Estimated by a model fitted to DFT

formula; symmetry; case; functional; remark; result
α-quartz O2Si; -; yttrium–vacancy defect pair (Y_{Si}–V_{Si}); ML-estimated HSE06; shallow levels aren't counted; (-3/-2) CTL above the VBM 6.2 eV
zincblende GeSi; F-43m, #216; bismuth–vacancy defect pair (Bi_{Si}–V_{Ge}), atomically ordered alloy; ML-predicted HSE06; shallow levels aren't counted; (-1/0) CTL above the VBM 0.36 eV
HfO2; Pca21, #29; rhenium–potassium defect pair (Re_{Hf}–K_{i}); surrogate HSE06; shallow levels aren't counted; (+2/+3) CTL above the VBM 2.5 eV
GaInO4Zn; P2/m, #10; antimony–fluorine defect pair (Sb_{In}–F_{i}), atomically ordered alloy; ML-predicted HSE06; shallow levels aren't counted; (+1/+2) CTL above the VBM 0.16 eV
monoclinic O2Zr; -; iron–yttrium defect pair (Fe_{Zr}–Y_{Zr}); estimated HSE06; shallow levels aren't counted; (-3/-2) CTL above the VBM 3.59 eV
cubic diamond (C); -; interstitial carbon paired with the vanadium interstitial; ML-HSE06; shallow levels aren't counted; (-1/0) CTL above the VBM 4.28 eV
zincblende AlAs; -; gallium–hydrogen defect pair (Ga_{As}–H_{i}); ML-estimated HSE06; shallow levels aren't counted; (0/+1) CTL above the VBM 0.44 eV
wurtzite AlN; P63mc; O on N's site next to Te on N's site; ML-predicted HSE06; shallow levels aren't counted; (0/+2) CTL above the VBM 4.24 eV
cubic CdTe; -; carbon–lanthanum defect pair (C_{Cd}–La_{Cd}); ML-estimated HSE06; shallow levels aren't counted; (+1/+3) CTL above the VBM 0.59 eV
HfO4Si; I41/amd, #141; lanthanum–hydrogen defect pair (La_{Hf}–H_{i}); surrogate HSE06; shallow levels aren't counted; (0/+1) CTL above the VBM 0.18 eV
c-In2O3; -; iron–iron defect pair (Fe_{i}–Fe_{i}); ML-HSE06; shallow levels aren't counted; (+1/+2) CTL above the VBM 2.23 eV
cubic O3Y2; -; boron–titanium defect pair (B_{Y}–Ti_{Y}); estimated HSE06; shallow levels aren't counted; (-1/0) CTL above the VBM 4.73 eV